Please note that all values here are machine-learned estimates of the indicated method's results, not actual calculations or measurements. Some random noise has been added.

For the pairing energy (isolated neutral defects minus neutral pair, positive if bound) of Zr at a site normally held by Ti with an extra Cr atom between lattice sites as its nearest neighbour in TiO2 (P42/mnm), ML-HSE06 yields 0.72 eV.
ML-HSE06 pair binding strength (energy by which the neutral pair lies below its separate neutral constituents) for the nearest-neighbour configuration of H on the O sublattice and the F-on-O substitution in HfZrO4 (Pc): 2.11 eV.
Within ML-HSE06, the pair dissociation energy (energy needed to split the neutral pair into isolated neutral defects) for Ta on the Zn sublattice and As occupying one Zn site on neighbouring sites in ZnTe (F-43m) comes to 1.0 eV.
The value we adopt for the ML-HSE06 defect-pair binding energy (all species neutral, positive for attraction) of an extra Li atom on the monolayer with one O atom in place of a host Se atom as its nearest neighbour in monolayer WSe2 is 1.26 eV.
This section concerns a single H interstitial in the first coordination shell of a single As atom replacing F in fluorite CaF2, whose complex binding energy (sum of the two neutral formation energies minus that of the neutral pair) in ML-HSE06 is 5.4 eV.
